Approximate values: calculated results with some random noise added.

In the approximate r2SCAN description of Sn replacing Ge or Si at the interface between Ge and the Si(001) substrate (impurity sheet density 1.69×10¹⁴ cm⁻²), the E(Si site, 3rd atomic layer of Si) − E(main interface site) is about 0.04 eV.
The approximate HSE06 number for the (-4/-5) CTL above the VBM of the La–W complex (La_Zr–W_Hf) in ordered Hf₀.₅Zr₀.₅O₂ (Pc, #7, ordered mixed crystal) (remark: some electrons of La_Zr–W_Hf(-4) may be the host's own; some electrons of La_Zr–W_Hf(-5) may be the host's own; La_Zr–W_Hf(-5) may not be converged) is 5.29 eV.
What does approximate r2SCAN give for the change in ΔEv and ΔEc (Si₀.₅Ge₀.₅ − Si) of a substitutional N impurity (Ge or Si site) at the Si₀.₅Ge₀.₅-on-Si(001) interface (impurity sheet density 1.69×10¹⁴ cm⁻²) (remark: another sort of site lies lower; the alloy is an ordered stand-in)? about 0.02 eV.
Within approximate PBE0, the (+1/0) CTL above the VBM for Hf on Ga's site next to Mg on Ga's site in beta-Ga2O3 (C2/m) comes to about 1.23 eV.
Note on the C–Lu complex (C_O–Lu_Hf) in m-hafnia: complex binding energy for neutral defects (positive if bound) with approximate HSE06 is about 3.92 eV.
The approximate HSE06 value of the complex binding energy for neutral defects (positive if bound) for the C–H complex (Cᵢ–Hᵢ) in 4H-silicon carbide is about 3.19 eV.
Entry for trigonal La₂O₃(011̄1) on α-BaCu₂S₂(101): approximate r2SCAN+rVV10 with HSE06 band edges VBO (film − the substrate) = about -2.18 eV.
When vacancy-mediated N diffusion on the P sublattice in zinc blende indium phosphide (1+ charge state) is treated with approximate r2SCAN, the energy at the top of the highest solute-atom jump is 2.18 eV.
For the complex binding energy for EF at the CBM (positive if bound) for the Hf–F complex (Hf_In–Fᵢ) in IGZO (InGaZnO₄) (P2/m, #10, ordered mixed crystal) (remark: Hf_In–F_i can rearrange into a lower defect; F_i can rearrange into a lower defect), the approximate HSE06 value is about 0.26 eV.
With exchange and correlation described by approximate HSE06, the migration energy (Em) parallel to [0 0 1] for Zr hopping between interstitial positions in θ-aluminum oxide (2+ charge state) is 1.53 eV.
The approximate r2SCAN with HSE06 band edges number for the Schottky barrier height for holes of V on In2AsP(001) (remark: this method failed a lab check: a barrier's change between two contacts on one III–V crystal; this method failed a lab check: a barrier's change between two nitrides or other such compounds on Si or Ge) is about 0.78 eV.
Turning to the Mg–N complex (Mg_Sc–N_O) in cubic scandia, the approximate r2SCAN relative energy of the most stable configuration found at 4.41 Å separation (q = -2, closest pair set to zero) amounts to about -0.20 eV.
With exchange and correlation described by approximate r2SCAN, the impurity energy at the interface relative to the Ge interior for an interstitial hydrogen impurity at the film-substrate interface of GaAs on Ge(001) (impurity sheet density 1.55×10¹⁴ cm⁻²) (remark: another sort of site lies lower) is -0.21 eV.
